According to ML-DFT-r2SCAN, ZnFeLaGe<sub>2</sub> [No. 156] has a heat of formation of -0.4 eV/atom.
At the ML-DFT-r2SCAN level, Ir and Y on each other's sites in YIr2 [P63/mmc] (charge: 0) shows an E<sub>f</sub> (close antisite pair) of 4.3 eV.
At the ML-DFT-r2SCAN level, K<sub>2</sub>PdN<sub>2</sub>O<sub>4</sub>Cl<sub>2</sub> [No. 64] shows a conduction-band effective mass of 2.7 m₀.
According to ML-r²SCAN+rVV10 with HSE06 band edges, antisite Lu on the Te sublattice (Lu<sub>Te</sub>) in LuLiTeS [No. 47] (remark: further charges may be stable) has a trap level E<sub>t</sub> − E<sub>v</sub> (1+/0) of 1.5 eV.